Estimates, from a fitted model

ML-estimated highest phonon frequency [cm⁻¹]
PBiSe3 = 453
Bi0.8La0.2TeBr (P3m1, trigonal) = 164
Be2Ru = 649
Ba2TaN3 = 837
Pb0.4Sn0.4In0.2Te0.92Er0.08 = 128
HfSnTe4 (Cmc21, orthorhombic) = 197
LiLa2S4 = 382
Ga2NiSe4 (P-3m1, trigonal) = 320
Te4Pd3 (R-3m, rhombohedral) = 186
Zn0.85Mg0.15SiP2 = 508
Sr0.99Fe0.01O = 244
BiSBr0.79I0.21 = 286
Mg0.03Ni0.97Nb2O6 (Pbcn, orthorhombic) = 882
LiNdO6Si2 = 1061
Cs2RuF6 (P-3m1, trigonal) = 605
K2MnO2 = 504